At the ML-r2SCAN+rVV10 with HSE06 band edges level, cubic Y3Al5O12 (110) on top of cubic Ge (100), coincidence cell 3 shows a valence offset (film less substrate) of -4.1 eV.
According to ML-r2SCAN meta-GGA, amorphous K oxide (remark: a learned potential made the glass) has a static dielectric constant of 11.
At the ML-r2SCAN meta-GGA level, YMnNiP2 (I-4m2) shows a bulk modulus of 119 GPa.
At the ML-r2SCAN+rVV10 level, Ir(111) on LaAlO3(10−14) (rhombohedral perovskite structure) (remark: this method failed a lab check) shows a work of separation of 1.4 J/m².